ML estimates (not simulated directly).

crystal & space group & method & maximum effective transverse piezoelectric coefficient e$_{31}$,f [C/m²] \\
\hline
Na$_8$HfZrS$_8$ & I$\bar{4}$2m & ML-DFT-r2SCAN & 0.149 \\